Machine-learning estimates, not calculations

formula; method; remark; work of separation [J/m²]
film of cubic Mo3Ga(111) on cubic Co2MnSi(111); ML-r²SCAN+rVV10; -; 5.47
film of L12 TmIn3(110) on orthorhombic GdScO3(001); ML-r²SCAN+rVV10; this method failed a lab check: work of separation; 1.55